{"compound": "amorphous Hf79Ti11Zr6Si4 oxide", "method": "ML-r2SCAN", "remark": "a learned potential made the glass", "static dielectric constant": 19.4}
{"compound": "Zr5Sn3C(10-12) slab", "space_group": "P6_3/mcm, hexagonal", "method": "ML-r2SCAN", "work function [eV]": 3.81}
{"compound": "BaPSeO6", "space_group": "P312", "method": "ML-r2SCAN", "hole effective mass m_h* [m_0]": 6.8}
{"compound": "bilayer of TiOCl", "method": "ML-r2SCAN+rVV10", "remark": "this method failed a lab check", "work of separation [J m⁻²]": 0.223}
{"compound": "TiTe5(101) slab", "space_group": "P-1, triclinic", "method": "ML-r2SCAN", "surface energy per unit area [J m⁻²]": 0.11}
{"compound": "SbFe2I2", "space_group": "Pnma, orthorhombic", "method": "ML-r2SCAN+D4", "shear modulus [GPa]": 11.4}
{"compound": "Th4NpS10", "space_group": "I4/m", "system": "Th and S on each other's sites, charge: 0", "method": "ML-r2SCAN+rVV10", "energy required to interchange two atoms on nearby lattice sites [eV]": 7.39}
{"compound": "1L SnO/IrO2 (110) interface", "method": "ML-r2SCAN+rVV10 with HSE06 band edges", "remark": "this method failed a lab check", "E_c − E_F at the interface [eV]": 2.24}
{"compound": "MgAg3In3", "space_group": "Pmm2", "method": "ML-r2SCAN", "shear modulus [GPa]": 18.9}
{"compound": "InP1−xSbx (x = 0.875)–MgSe1−xTex (x = 0.875) heterointerface grown on GaSb(001)", "method": "ML-HSE06 with spin–orbit coupling", "remark": "this method failed a lab check", "band offset CBM(MgSe0.125Te0.875) − CBM(InP0.125Sb0.875) [eV]": 1.11}
{"compound": "CoInTiS3(100) slab", "space_group": "P2_1/m, monoclinic", "method": "ML-r2SCAN", "ionization potential [eV]": 4.62}
{"compound": "Li5Zn7N12", "space_group": "Cmc2_1, orthorhombic", "system": "neutral vacancy on the N sublattice, N-rich", "method": "ML-r2SCAN", "formation enthalpy [eV]": -0.20}